Estimates from a network trained on simulations for real and hypothetical materials (not simulated directly):

ML-r2SCAN meta-GGA run on orthorhombic Sc₄GaSiO in Cmcm finished: reflectivity at 633 nm = 50 %
ML-r2SCAN meta-GGA run on orthorhombic Ti₃Ca in Cmcm finished: reflectivity at 633 nm = 56 %
ML-r2SCAN meta-GGA run on monoclinic Li₃Ni₄Zn₇ in C2/m finished: reflectivity at 633 nm = 63 %
ML-r2SCAN meta-GGA run on ScSn2 in P6222 finished: reflectivity at 633 nm = 62 %